Formula, Symmetry, Case, Theory, Remark, Result
melt-quenched amorphous yttrium hafnium oxide (Hf/(Y+Hf) = 0.39), -, -, ML-r2SCAN, a learned potential made the glass, static dielectric constant 19.1
Ba₄CaBr₄Cl₆, R-3m, -, ML-HSE06, -, electronic permittivity 3.01
Li2P2S6, P21/c, -, ML-r2SCAN, without LO-TO splitting, top optical phonon 641 cm-1
CaGeP₂(110), I-42d, -, ML-r2SCAN+rVV10, -, ionization energy 4.54 eV
MgHgCd₂Se₄, I-42m, -, ML-HSEsol, without LO-TO splitting, top optical phonon 288 cm-1
Hf₀.₆Ga₀.₄O₁.₈/single-layer MoTe₂ stack, -, -, ML-r2SCAN with hybrid band edges, a learned potential made the glass; this method failed a lab check, electron barrier 1.17 eV
LaGaNiSi, Amm2, -, ML-r2SCAN, -, plasma frequency 3.68 eV
Cs₂Te, Fm-3m, Te vacancy (V(Te)), "an ML model of the study of a defect (r2SCAN, against HSE06's band edges)", further charges may be stable, "defect's formation energy in mid-gap, under the growth that favours it -0.23 eV"
LiY₂Sn₂(210), P4/mbm, -, ML-r2SCAN, -, work function 3.79 eV
"melt-quenched amorphous silicon tellurium tungsten oxide (Te/(Si+Te+W) = 0.31, W/(Si+Te+W) = 0.19)", -, -, ML-r2SCAN+rVV10, a learned potential made the glass, density 4.21 g/cm³
InSb(110) covered by TaP(001), -, -, ML-r2SCAN+rVV10, this method failed a lab check, work of separation 2.66 J/m²
Cr2Te, Pnma, (103) surface, ML-RPBE, -, adsorption energy of H by RPBE -0.28 eV
Li3SiSe4, P-1, Fe on Se's site, ML-DD-RSH-CAM, further charges may be stable, transition level above valence band (0/-1) 2.64 eV
monazite-type LaVO₄, -, -, ML-HSE06, -, electronic permittivity 3.96
single-layer antimonene/Ag(110) interface, -, -, ML-r2SCAN+rVV10 with HSE06 band edges, this method failed a lab check, electron barrier 0.60 eV
Ba₂YSc₃, Fmmm, -, ML-r2SCAN, -, plasma frequency 1.72 eV